Estimates from a network trained on simulations for possibly hypothetical materials (not first-principles results)

When Pd(111) on CoSi2(110) (fluorite structure) is calculated with ML-r2SCAN+rVV10 (remark: this method failed a lab check), the interface separation energy is 4.32 J/m2.

We ran ML-r2SCAN+rVV10 on K (110) on a Mo$_{2}$N (100) (anti-anatase type) substrate (remark: this method failed a lab check) and found that its interface separation energy is 0.89 J/m2.

When Rh (111) on a NbC (110) (rock salt type) substrate is calculated with ML-r2SCAN+rVV10 (remark: this method failed a lab check), the interface separation energy is 4.91 J/m2.

We ran ML-r2SCAN+rVV10 on Tl(0001) on N-ended Ta2N(0001) (ε-Fe2N structure) (remark: this method failed a lab check) and found that its interface separation energy is 0.89 J/m2.

When Cu (111) on a N-terminated Ti$_{3}$AlN (001) (antiperovskite type) substrate is calculated with ML-r2SCAN+rVV10 (remark: this method failed a lab check), the interface separation energy is 2.80 J/m2.

We ran ML-r2SCAN+rVV10 on Ir(111) on RuSi(110) (caesium chloride structure) (remark: this method failed a lab check) and found that its interface separation energy is 4.57 J/m2.

We ran ML-r2SCAN+rVV10 on Tl (0001) on a KTaO$_{3}$ (110) (cubic perovskite type) substrate (remark: this method failed a lab check) and found that its interface separation energy is 0.42 J/m2.

When Zr (0001) on an Al$_{2}$O$_{3}$ (01$\bar{1}$2) (corundum structure) substrate is calculated with ML-r2SCAN+rVV10 (remark: this method failed a lab check), the interface separation energy is 2.13 J/m2.

When Pd (001) on a TaN-terminated Ta$_{2}$N (10$\bar{1}$1) (ε-Fe2N type) substrate is calculated with ML-r2SCAN+rVV10 (remark: this method failed a lab check), the interface separation energy is 3.69 J/m2.

When Au(111) on ZrN(001) (rock salt structure) is calculated with ML-r2SCAN+rVV10 (remark: this method failed a lab check), the interface separation energy is 2.45 J/m2.

When AgMg (110) on a Li-terminated LiAlO$_{2}$ (101) (γ-LiAlO2 type) substrate is calculated with ML-r2SCAN+rVV10 (remark: this method failed a lab check), the interface separation energy is 0.70 J/m2.

When V (110) on a LaPO$_{4}$ (001) (monazite type) substrate is calculated with ML-r2SCAN+rVV10 (remark: this method failed a lab check), the interface separation energy is 1.47 J/m2.

When Sb (0001) on a VC (110) (rock salt type) substrate is calculated with ML-r2SCAN+rVV10 (remark: this method failed a lab check), the interface separation energy is 1.72 J/m2.

When Re (0001) on a B-terminated Ta$_{2}$B (001) (CuAl2 type) substrate is calculated with ML-r2SCAN+rVV10 (remark: this method failed a lab check), the interface separation energy is 5.44 J/m2.

We ran ML-r2SCAN+rVV10 on Ni (111) on a B-terminated TiB$_{2}$ (0001) (aluminium diboride type) substrate (remark: this method failed a lab check) and found that its interface separation energy is 5.13 J/m2.

We ran ML-r2SCAN+rVV10 on Pt (001) on a PtSi (111) (MnP type) substrate (remark: this method failed a lab check) and found that its interface separation energy is 3.97 J/m2.

When Ag (001) on a LaPO$_{4}$ (010) (monazite type) substrate is calculated with ML-r2SCAN+rVV10 (remark: this method failed a lab check), the interface separation energy is 0.51 J/m2.

When Pd (111) on a TiSi$_{2}$ (001) (C54 structure) substrate is calculated with ML-r2SCAN+rVV10 (remark: this method failed a lab check), the interface separation energy is 4.61 J/m2.

We ran ML-r2SCAN+rVV10 on Cu (001) on a CaZrO$_{3}$ (001) (orthorhombic perovskite type) substrate (remark: this method failed a lab check) and found that its interface separation energy is 1.19 J/m2.

We ran ML-r2SCAN+rVV10 on Pt$_{3}$Sn (111) on a Sc$_{2}$O$_{3}$ (110) (bixbyite type) substrate (remark: this method failed a lab check) and found that its interface separation energy is 1.19 J/m2.

When Mg(0001) on NaF(110) (rock salt structure) is calculated with ML-r2SCAN+rVV10 (remark: this method failed a lab check), the interface separation energy is 0.55 J/m2.

When Sb (0001) on a CaTiO$_{3}$ (100) (orthorhombic perovskite type) substrate is calculated with ML-r2SCAN+rVV10 (remark: this method failed a lab check), the interface separation energy is 0.34 J/m2.

When K (110) on a CaF$_{2}$ (110) (fluorite type) substrate is calculated with ML-r2SCAN+rVV10 (remark: this method failed a lab check), the interface separation energy is 0.34 J/m2.

When CuPd (110) on a MgWO$_{4}$ ($\bar{1}$11) (wolframite type) substrate is calculated with ML-r2SCAN+rVV10 (remark: this method failed a lab check), the interface separation energy is 0.87 J/m2.

We ran ML-r2SCAN+rVV10 on Ir (111) on a SrO-terminated SrTiO$_{3}$ (001) (cubic perovskite type) substrate (remark: this method failed a lab check) and found that its interface separation energy is 0.90 J/m2.

When Mo (110) on an OsO$_{2}$ (110) (rutile type) substrate is calculated with ML-r2SCAN+rVV10 (remark: this method failed a lab check), the interface separation energy is 3.94 J/m2.

We ran ML-r2SCAN+rVV10 on Ir(001) on NbN(001) (rock salt structure) (remark: this method failed a lab check) and found that its interface separation energy is 3.98 J/m2.

We ran ML-r2SCAN+rVV10 on Ti (0001) on a Sb$_{2}$O$_{3}$ (100) (valentinite type) substrate (remark: this method failed a lab check) and found that its interface separation energy is 1.89 J/m2.

We ran ML-r2SCAN+rVV10 on Mo (110) on a SiC (110) (zinc blende structure) substrate (remark: this method failed a lab check) and found that its interface separation energy is 4.13 J/m2.

We ran ML-r2SCAN+rVV10 on Al(001) on YF3(010) (β-YF3 structure) (remark: this method failed a lab check) and found that its interface separation energy is 0.23 J/m2.

When Pd (001) on a Ta$_{3}$N$_{5}$ (011) (pseudobrookite type) substrate is calculated with ML-r2SCAN+rVV10 (remark: this method failed a lab check), the interface separation energy is 2.06 J/m2.

When Ir (111) on a NbN (110) (rock salt type) substrate is calculated with ML-r2SCAN+rVV10 (remark: this method failed a lab check), the interface separation energy is 4.25 J/m2.